Predictions of a model fitted to DFT for materials that may not exist.

Ca2La4Al15Cu15 (C2/m) was studied in ML-DFT-r2SCAN, where its absorption of a small sphere in water (400 to 700 nm) equals 16 μm²/μm³.